## Sc15Fe6AgPd2 in I4/mcm
ML-r2SCAN meta-GGA results
total magnon bandwidth W_mag: 386 meV

## orthorhombic VCuAg2F7 in Pnma, #62
ML-r²SCAN+U results
valence-band density-of-states effective mass: 9.1 m0